Estimates for ideal, clean interfaces

ML-estimated r²SCAN+rVV10 gives corundum-structured Al2O3(0001) covered by Ru(0001) (remark: this method failed a lab check: a work of adhesion's change between two substrates) a separation work of 1.17 J/m².
ML-estimated r²SCAN+rVV10 gives a film of cubic LaMg3(110) on trigonal CaCd2P2(0001) (remark: this method failed a lab check: work of separation) an ideal work of separation (W_sep) of 1.35 J/m².
ML-estimated r²SCAN+rVV10 gives a film of cubic Pb(110) on cubic NbFeSb(110) (remark: this method failed a lab check: work of separation) an ideal work of separation (W_sep) of 1.68 J/m².
ML-estimated r²SCAN+rVV10 gives Li2O(110) covered by Ce(111) (remark: this method failed a lab check: a work of adhesion's change between two substrates) a separation work of 1.37 J/m².